Estimated by a model fitted to DFT

Compound & Symmetry & Case & Functional & Remark & Result \\
\hline
MgO (magnesium oxide) & Fm-3m & Se–Co complex (Se(O)–Co(i)) & ML-predicted HSE06 & shallow levels aren't counted & transition level ε(+2/+1) measured down from the CBM 3.46 eV \\
rhombohedral perovskite lanthanum aluminate & - & As–Hf complex (As(Al)–Hf(La)) & surrogate HSE06 & shallow levels aren't counted & transition level ε(−1/−2) measured down from the CBM 0.3 eV \\
corundum (alumina) & - & Sr–vacancy complex (Sr(Al)–V(O)) & surrogate HSE06 & shallow levels aren't counted & transition level ε(−1/−2) measured down from the CBM 0.15 eV \\
HfO2 & Pca21 & F on O's site next to Te on O's site & surrogate HSE06 & shallow levels aren't counted & transition level ε(+5/+3) measured down from the CBM 5.04 eV \\
β-Ga2O3 & C2/m & Sb on Ga's site next to a vacancy of Ga & ML-estimated HSE06 & shallow levels aren't counted & transition level ε(0/−1) measured down from the CBM 2.65 eV \\
anatase (titanium dioxide) & - & F–Fe complex (F(O)–Fe(Ti)) & surrogate HSE06 & shallow levels aren't counted & transition level ε(+2/+1) measured down from the CBM 2.68 eV \\
cubic indium phosphide & F-43m & Ga–La complex (Ga(P)–La(In)) & ML-estimated HSE06 & shallow levels aren't counted & transition level ε(−1/−2) measured down from the CBM 0.11 eV \\
Si2N2O & Cmc21 & S on O's site next to a vacancy of N & surrogate HSE06 & shallow levels aren't counted & transition level ε(+1/0) measured down from the CBM 3.65 eV \\
CuAu-type InGaAs2 & - & Li–Zn complex (Li(Ga)–Zn(Ga)), ordered alloy phase & surrogate HSE06 & shallow levels aren't counted & transition level ε(−1/−2) measured down from the CBM 0.32 eV \\